Surrogate-model predictions

We ran ML-estimated r²SCAN+rVV10 on YNi$_{2}$(111) on TaN(11$\bar{2}$0) [P$\bar{6}$m2] and found that its work of separation is 3.78 J/m^2.
When I4/mmm Ca4Sb2O(001) on Cmcm SnSe(010) is calculated with ML-estimated r²SCAN+rVV10, the work of separation is 0.57 J/m^2.
We ran ML-estimated r²SCAN+rVV10 on TaMoN(001) on TlBr(110) (remark: this method failed a lab check: work of separation) and found that its work of separation is 0.82 J/m^2.
When Au(001) bonded to Sn-ended Ti$_{2}$SnC(0001) is calculated with ML-estimated r²SCAN+rVV10 (remark: this method has passed no lab check, and failed one on pairs that react), the work of separation is 2.13 J/m^2.
We ran ML-estimated r²SCAN+rVV10 on Ta$_{4}$N$_{5}$(001) on MgPd(100) and found that its work of separation is 2.48 J/m^2.
We ran ML-estimated r²SCAN+rVV10 on Al(100) on NdCd(110) and found that its work of separation is 1.89 J/m^2.
We ran ML-estimated r²SCAN+rVV10 on CuSbS$_{2}$(001) on YCuS$_{2}$(100) and found that its work of separation is 0.69 J/m^2.
When Be(10$\bar{1}$1) on CdSiAs$_{2}$(110) is calculated with ML-estimated r²SCAN+rVV10 (remark: this method failed a lab check: work of separation), the work of separation is 1.38 J/m^2.
We ran ML-estimated r²SCAN+rVV10 on TaC(100) on Tl(0001) and found that its work of separation is 1.06 J/m^2.
When P42/mnm IrO2(101) on Pm-3m RbCaF3(100) is calculated with ML-estimated r²SCAN+rVV10 (remark: this method failed a lab check: work of separation), the work of separation is 1.2 J/m^2.
When cubic SrZrO$_{3}$(100) on BiInO$_{3}$(110) is calculated with ML-estimated r²SCAN+rVV10, the work of separation is 1.53 J/m^2.
We ran ML-estimated r²SCAN+rVV10 on Ni$_{3}$C(10$\bar{1}$4) on LaSn$_{3}$(100) and found that its work of separation is 3.47 J/m^2.
When I41md TaP(001) on Fm-3m SrO(100) is calculated with ML-estimated r²SCAN+rVV10 (remark: this method failed a lab check: work of separation), the work of separation is 1.46 J/m^2.
When Pt$_{2}$B(0001) on GeAsSe(001) is calculated with ML-estimated r²SCAN+rVV10 (remark: this method failed a lab check: work of separation), the work of separation is 1.19 J/m^2.
When P63/mmc AuSn(0001) on Pm-3n Nb3Ge(100) is calculated with ML-estimated r²SCAN+rVV10, the work of separation is 3.36 J/m^2.
When LiPb(10$\bar{1}$1) on LiZnN(100) is calculated with ML-estimated r²SCAN+rVV10 (remark: this method failed a lab check: work of separation), the work of separation is 1.5 J/m^2.
When IrO$_{2}$(100) on Bi$_{2}$GeO$_{5}$(100) is calculated with ML-estimated r²SCAN+rVV10 (remark: this method failed a lab check: work of separation), the work of separation is 2.69 J/m^2.
We ran ML-estimated r²SCAN+rVV10 on Pt(111) on Ba$_{3}$Nb$_{2}$O$_{8}$(0001) (remark: this method failed a lab check: work of separation) and found that its work of separation is 0.57 J/m^2.
We ran ML-estimated r²SCAN+rVV10 on PtSn$_{2}$(111) on Tc(10$\bar{1}$0) and found that its work of separation is 2.53 J/m^2.
When W(110) bonded to WO$_{3}$(001) is calculated with ML-estimated r²SCAN+rVV10 (remark: this method failed a lab check: a work of adhesion's change between two substrates), the work of separation is 1.65 J/m^2.
We ran ML-estimated r²SCAN+rVV10 on LaRh$_{2}$(110) on SrTa$_{2}$O$_{6}$(100) (remark: this method failed a lab check: work of separation) and found that its work of separation is 1.83 J/m^2.
When Pm(0001) on Co$_{2}$MnGe(110) is calculated with ML-estimated r²SCAN+rVV10, the work of separation is 3.26 J/m^2.
When Al(111) on TaN(11$\bar{2}$0) [P$\bar{6}$2m] is calculated with ML-estimated r²SCAN+rVV10, the work of separation is 2.03 J/m^2.
We ran ML-estimated r²SCAN+rVV10 on YGe(001) on SrIn$_{2}$P$_{2}$(0001) (remark: this method failed a lab check: work of separation) and found that its work of separation is 1.62 J/m^2.
We ran ML-estimated r²SCAN+rVV10 on Zr$_{2}$Se(100) on NaAlF$_{4}$(010) (remark: this method failed a lab check: work of separation) and found that its work of separation is 0.31 J/m^2.
We ran ML-estimated r²SCAN+rVV10 on HoTl(110) on IrSi(101) and found that its work of separation is 2.77 J/m^2.
When Pm-3m SmRh(111) on I4/mmm VNi3(101) is calculated with ML-estimated r²SCAN+rVV10, the work of separation is 4.1 J/m^2.
We ran ML-estimated r²SCAN+rVV10 on Pt(100) on IrGe(001) and found that its work of separation is 3.78 J/m^2.
We ran ML-estimated r²SCAN+rVV10 on Ta$_{2}$C(0001) on CaWO$_{4}$(101) (remark: this method failed a lab check: work of separation) and found that its work of separation is 1.14 J/m^2.
When CuAl$_{2}$(110) on Sb$_{2}$TeSe$_{2}$(0001) is calculated with ML-estimated r²SCAN+rVV10 (remark: this method failed a lab check: work of separation), the work of separation is 0.56 J/m^2.
We ran ML-estimated r²SCAN+rVV10 on Y$_{3}$Ge$_{5}$(010) on tetragonal ZrO$_{2}$(001) (remark: this method failed a lab check: work of separation) and found that its work of separation is 1.12 J/m^2.
We ran ML-estimated r²SCAN+rVV10 on Pa(101) on Cu$_{2}$GeTe$_{3}$(010) and found that its work of separation is 2.45 J/m^2.